Estimated by a model fitted to DFT

estimated HSE06 run on wurtzite GaN in P63mc, Cu on Ga's site next to a vacancy of Ga (remark: shallow levels aren't counted) finished: (-1/0) charge transition level above the VBM = 1.34 eV